A fitted model's guesses for materials that may not exist (not calculations).

compound	space group	case	theory	remark	result
Si32.4Ba6.2Zr2.9O21.6N36.8 glass	-	-	ML-r2SCAN+rVV10	a learned potential made the glass	Young modulus 128 GPa
SrO-ended SrTiO3(001) (cubic perovskite structure) with a Bi(0001) overlayer	-	-	ML-r2SCAN+rVV10 with HSE06 band edges	-	n-type SBH 2.1 eV
stack with a mixed oxide of vanadium (75%) and titanium (25%) between amorphous SiO2 and amorphous HfO2	-	-	ML-DFT-r2SCAN	a learned potential made the glass; this method failed a lab check; the HfO2 is largely crystalline	ΔV_th -0.22 V
Lu3Ag2Zn2	#139	neutral Zn monovacancy (VZn), Zn-rich conditions	ML-DFT-r2SCAN	-	E_f 1.4 eV
C16H13Cl2P	#2	-	ML-DFT-HSE06	-	predicted energy band gap 4.3 eV
tetragonal Nb5Se4(110) grown on hexagonal Hf(0001), lattice match 4	-	-	ML-r2SCAN+rVV10	this method failed a lab check	separation work 2.5 J m-2
Y10Al2Si3Ge5Pt5(0001) surface	#164	-	ML-DFT-r2SCAN	-	E_vac − E_F 3.6 eV
Ra3Sc2IrO9	#1	-	ML-GW (G0W0 from r2SCAN)	-	predicted energy band gap 1.6 eV